{"formula": "Sb3Sr gate on a-HfSiO4", "xc": "ML-r²SCAN", "remark": "a learned potential made the glass", "unrelaxed interfacial separation energy per unit area [J/m^2]": 1.07}
{"formula": "Sr3Ru gate on a-HfO2, with 7 interfacial O atoms per nm²", "xc": "ML-r²SCAN", "remark": "a learned potential made the glass", "unrelaxed interfacial separation energy per unit area [J/m^2]": 2.83}
{"formula": "Ta3Ga on amorphous Al2O3 with 4.5 O/nm² between them", "xc": "ML-r²SCAN", "remark": "a learned potential made the glass", "unrelaxed interfacial separation energy per unit area [J/m^2]": 2.33}
{"formula": "Zr3Nb gate on a-Al2O3, with 4.5 interfacial O atoms per nm²", "xc": "ML-r²SCAN", "remark": "a learned potential made the glass", "unrelaxed interfacial separation energy per unit area [J/m^2]": 2.87}
{"formula": "crystalline NbZrN2 gate on a-ZrO2", "xc": "ML-r²SCAN", "remark": "a learned potential made the glass", "unrelaxed interfacial separation energy per unit area [J/m^2]": 2.41}
{"formula": "crystalline Mo3Ta on amorphous HfO2", "xc": "ML-r²SCAN", "remark": "a learned potential made the glass", "unrelaxed interfacial separation energy per unit area [J/m^2]": 2.77}
{"formula": "PtTi gate on a-HfO2, with 4.5 interfacial O atoms per nm²", "xc": "ML-r²SCAN", "remark": "a learned potential made the glass", "unrelaxed interfacial separation energy per unit area [J/m^2]": 3.98}
{"formula": "Bi3Mn gate on a-Al2O3, with 4.5 interfacial O atoms per nm²", "xc": "ML-r²SCAN", "remark": "a learned potential made the glass", "unrelaxed interfacial separation energy per unit area [J/m^2]": 1.74}
{"formula": "Ba3Sr on amorphous ZrO2 with 4.5 O/nm² between them", "xc": "ML-r²SCAN", "remark": "a learned potential made the glass", "unrelaxed interfacial separation energy per unit area [J/m^2]": 3.31}
{"formula": "crystalline Ru3Ag gate on a-HfO2, with 4.5 interfacial O atoms per nm²", "xc": "ML-r²SCAN", "remark": "a learned potential made the glass", "unrelaxed interfacial separation energy per unit area [J/m^2]": 1.97}
{"formula": "crystalline NbYC2 on amorphous HfO2", "xc": "ML-r²SCAN", "remark": "a learned potential made the glass", "unrelaxed interfacial separation energy per unit area [J/m^2]": 2.49}
{"formula": "crystalline PtTiC2 gate on a-ZrO2, with 2 interfacial O atoms per nm²", "xc": "ML-r²SCAN", "remark": "a learned potential made the glass", "unrelaxed interfacial separation energy per unit area [J/m^2]": 3.65}
{"formula": "Nb3Mg on amorphous ZrO2", "xc": "ML-r²SCAN", "remark": "a learned potential made the glass", "unrelaxed interfacial separation energy per unit area [J/m^2]": 2.43}
{"formula": "largely disordered Al3Ir gate on a-ZrO2", "xc": "ML-r²SCAN", "remark": "a learned potential made the glass", "unrelaxed interfacial separation energy per unit area [J/m^2]": 2.75}
{"formula": "crystalline V3YN4 gate on a-HfO2", "xc": "ML-r²SCAN", "remark": "a learned potential made the glass", "unrelaxed interfacial separation energy per unit area [J/m^2]": 2.00}
{"formula": "crystalline Zn3TaN4 on amorphous Al2O3", "xc": "ML-r²SCAN", "remark": "a learned potential made the glass", "unrelaxed interfacial separation energy per unit area [J/m^2]": 2.01}